Machine-learning estimates:

At the ML-r2SCAN+U level, triclinic Li6MnO4 (P1, triclinic) shows an electron effective mass of 0.64 m₀.

According to ML-r2SCAN+rVV10, triclinic C24H32Br6N4Pb (P-1, triclinic) has an electron effective mass of 2.67 m₀.

At the ML-r2SCAN meta-GGA level, trigonal Cs2PtC2 (P-3m1, trigonal) shows an electron effective mass of 0.33 m₀.

According to ML-r2SCAN+rVV10, Cs2SrYbSb2 (P-4m2) has an electron effective mass of 0.54 m₀.

At the ML-r2SCAN meta-GGA level, Ba2(CO3)F2 (Pbcn) shows an electron effective mass of 1.26 m₀.

At the ML-r2SCAN meta-GGA level, RbY(NH2)4 (C2/c) shows an electron effective mass of 0.47 m₀.

At the ML-r2SCAN+rVV10, without spin-orbit coupling, over all directions level, tetragonal Si3Sb4Au6Se2S9 (I-4, tetragonal) shows an electron effective mass of 0.58 m₀.

According to ML-r2SCAN+rVV10, monoclinic LaAl2PBr6 (P2/c, monoclinic) has an electron effective mass of 9.9 m₀.

According to ML-r2SCAN+rVV10, monoclinic K2CeSc2Se6 (C2/m, monoclinic) has an electron effective mass of 26.4 m₀.

According to ML-r2SCAN meta-GGA, monoclinic Mn3Fe4As6Pb4S22 (P21/c, monoclinic) has an electron effective mass of 4.3 m₀.

According to ML-r2SCAN+U, monoclinic MnFeAu2O6 (Cc, monoclinic) has an electron effective mass of 2.21 m₀.

According to ML-r2SCAN meta-GGA, hexagonal Ce2HTe2F (P-6m2, hexagonal) has an electron effective mass of 4.9 m₀.